Surrogate-model predictions

When the Li–Ge complex (Liᵢ–Ge_Si) in 4H-SiC is calculated with estimated HSE06, the binding energy (energy released on pairing) for neutral defects is 0.12 eV.